Surrogate-model predictions

Calculations on Si at the Hf position adjacent to a Hf antisite on the O site in m-hafnium(IV) oxide with ML-predicted HSE06 yield a binding energy (positive if they attract) (Hf_O(0) + Si_Hf(-1) → Hf_O–Si_Hf(-1)) of 2.91 eV.